Machine-learning estimates, not calculations

ML-predicted HSE06 predicts that P on Hf's site next to interstitial Mn in HfO2 (Pca21) (remark: shallow levels aren't counted) has an ε(5+/4+) − Ev of 1.24 eV.